Predictions of a model fitted to DFT for known or invented materials:

When amorphous Si-Ta-Zr-O-N (cation ratio Si:Ta:Zr = 47:47:6, N/(N+O) = 0.32) is calculated with an ML model of a learned potential, the density is 5.3 g/cm³.
We ran an ML model of a learned potential on amorphous Ge–Si–Te (32 at.% Ge, 17 at.% Si and 51 at.% Te) and found that its density is 4.8 g/cm³.
We ran an ML model of a learned potential on amorphous Si-Sc-O-N (cation ratio Si:Sc = 95:5, N/(N+O) = 0.06) and found that its density is 2.3 g/cm³.
When amorphous Sb–Se (13 at.% Sb and 87 at.% Se) is calculated with an ML model of a learned potential, the density is 4.5 g/cm³.
When amorphous gallium-selenium-sulfur (25 at.% Ga, 50 at.% Se and 25 at.% S) is calculated with an ML model of a learned potential, the density is 3.9 g/cm³.
When amorphous La42Al25Si21Ti12 oxide is calculated with an ML model of a learned potential, the density is 4.5 g/cm³.
We ran an ML model of a learned potential on amorphous Ge–Sb–Te–Se–S (38 at.% Ge, 3 at.% Sb, 5 at.% Te, 49 at.% Se and 5 at.% S) and found that its density is 4.5 g/cm³.
When amorphous SiTiTaOx (Si:Ti:Ta = 87:9:4) is calculated with an ML model of a learned potential, the density is 2.4 g/cm³.
We ran an ML model of a learned potential on amorphous Mg-Si-Sr-O-N (cation ratio Mg:Si:Sr = 63:22:15, N/(N+O) = 0.2) and found that its density is 3.2 g/cm³.
We ran an ML model of a learned potential on amorphous Si-La-Y-O-N (cation ratio Si:La:Y = 46:29:25, N/(N+O) = 0.12) and found that its density is 4.5 g/cm³.
We ran an ML model of a learned potential on amorphous GaLaOx (Ga:La = 69:31) and found that its density is 4.9 g/cm³.
We ran an ML model of a learned potential on amorphous Ta51Si49 oxynitride with 5% N and found that its density is 4.7 g/cm³.
When amorphous Al-Si-O-N (cation ratio Al:Si = 71:29, N/(N+O) = 0.27) is calculated with an ML model of a learned potential, the density is 2.9 g/cm³.
We ran an ML model of a learned potential on amorphous Si78Ta18Sr4 oxide and found that its density is 3.2 g/cm³.
We ran an ML model of a learned potential on amorphous Sb28Ga7Se65 and found that its density is 5.1 g/cm³.
We ran an ML model of a learned potential on amorphous Si₀.₅₇Al₀.₄La₀.₀₃Ox and found that its density is 2.5 g/cm³.